ML estimates for possibly hypothetical materials (not first-principles results):

We ran ML-r²SCAN on Li1 O6 Os1 Sc2 (space group P21/c, No. 14) and found that its elastic modulus c66 is 85.1 GPa.